* La3S4 on Ga2AsSb(110): ML-r2SCAN interface energy per unit area 0.54 J/m2
* GaSe5Zr6 (space group C2/m, #12): ML-r2SCAN+rVV10 E_form -1.36 eV per atom